Estimates, from a fitted model

For each compound: ML-estimated volume per atom [Å³]; ML-estimated formation enthalpy [eV per atom]; ML-estimated hardness [GPa]; ML-estimated tensile modulus [gigapascals]
Fe2Mn3O26Sb6Te3 13.11, -1.57, 5.8, 110
SrH6C6Br2N2O 13.63, -0.44, 1.37, 18.1
Ba3O6PtZn 15.50, -2.24, 6.1, 123
sodium rubidium bismuth oxide Na10Rb5Bi10O29 16.26, -1.42, 2.54, 69
BaF6O2 [No. 206] 15.31, -1.34, 1.11, 22.2
yttrium zirconium carbide Y3ZrC4 [No. 65] 15.43, -0.66, 10.8, 205
Br6FeK5O13P5 19.73, -2.18, 2.15, 32.2
MgZnAu2 16.44, -0.42, 2.15, 88
As2Cs4Cu7 27.5, -0.21, 1.96, 29.6
C7H5ISTaO2 14.56, -0.32, 2.24, 18.0
C8H20Cl4Te2Sn 12.73, -0.17, 1.14, 13.1
rubidium potassium iridium fluoride Rb0.04K1.96IrF6 15.07, -2.39, 2.26, 35.5
cesium hafnium sulfide Cs2Hf2S9 27.3, -1.29, 1.96, 35.9
calcium bismuth telluride CaBiTe3 33.1, -0.77, 1.01, 46.6
KCr0.05B2.95O5 12.17, -2.63, 6.4, 65
CuNa5O2Se 19.64, -1.33, 1.98, 45.4
CsMn2O 21.4, -1.03, 3.17, 52
Co6Re2Pt21 14.27, -0.07, 2.60, 252
Ce3MnBr3 30.1, -1.46, 1.88, 42.7
PH6C6BrO3 11.88, -0.38, 1.40, 15.4
MnCo1.01Fe0.99O4 10.52, -1.73, 8.1, 154
tantalum antimonide Ta3Sb7 22.6, -0.23, 4.79, 176
CoEu0.76Bi0.24C3O3 16.85, -1.13, 4.88, 49.9
EuMgB5O10 9.11, -2.94, 14.1, 225